{"formula": "CdPd₂S₃", "sg": "P4₁2₁2", "case": "T/K = 300", "xc": "ML-DFT (r2SCAN)", "median heat-carrier speed [km/s]": 1.96}
{"formula": "CoMnIn₂O₆", "sg": "R3", "case": "T/K = 300", "xc": "ML-r2SCAN+U", "median heat-carrier speed [km/s]": 3.31}
{"formula": "InC2N3", "sg": "Cc", "case": "at 300 K", "xc": "ML-DFT (r2SCAN)", "median heat-carrier speed [km/s]": 2.43}
{"formula": "La2SiO4(CO3)", "sg": "P-1", "case": "at 300 K", "xc": "ML-DFT (r2SCAN)", "median heat-carrier speed [km/s]": 2.67}
{"formula": "CaCoS2", "sg": "P21/m", "case": "at 300 K", "xc": "ML-r2SCAN+U", "median heat-carrier speed [km/s]": 2.56}
{"formula": "BiTa₃O₉", "sg": "C2/m", "case": "T/K = 300", "xc": "ML-DFT (r2SCAN)", "median heat-carrier speed [km/s]": 2.25}
{"formula": "YBiS3", "sg": "R-3", "case": "at 300 K", "xc": "ML-DFT (r2SCAN)", "median heat-carrier speed [km/s]": 1.90}
{"formula": "SrPtTeO₆", "sg": "P312", "case": "T/K = 300", "xc": "ML-DFT (r2SCAN)", "median heat-carrier speed [km/s]": 2.57}
{"formula": "Sc14Cu2Ge3Se16", "sg": "C2/m", "case": "at 300 K", "xc": "ML-r2SCAN+rVV10", "median heat-carrier speed [km/s]": 2.51}
{"formula": "Y₂SiW₃O₁₁", "sg": "P4₃2₁2", "case": "T/K = 300", "xc": "ML-DFT (r2SCAN)", "median heat-carrier speed [km/s]": 2.86}
{"formula": "Ba₃CaPo₂O₈", "sg": "P1̄", "case": "T/K = 300", "xc": "ML-DFT (r2SCAN)", "median heat-carrier speed [km/s]": 1.85}
{"formula": "IrSe₂Cl", "sg": "C2/m", "case": "T/K = 300", "xc": "ML-DFT (r2SCAN)", "median heat-carrier speed [km/s]": 2.20}
{"formula": "CaTiF6", "sg": "R-3", "case": "at 300 K", "xc": "ML-r2SCAN+U", "median heat-carrier speed [km/s]": 2.36}
{"formula": "Rb₂BiMoSe₄(PSe₄)", "sg": "Ibca", "case": "T/K = 300", "xc": "ML-DFT (r2SCAN)", "median heat-carrier speed [km/s]": 1.169}
{"formula": "La₂VO₅", "sg": "C2/c", "case": "T/K = 300", "xc": "ML-r2SCAN+U", "median heat-carrier speed [km/s]": 2.42}
{"formula": "Mg₂CdSiTe₂Se₂", "sg": "Fmm2", "case": "T/K = 300", "xc": "ML-r2SCAN+rVV10", "median heat-carrier speed [km/s]": 1.78}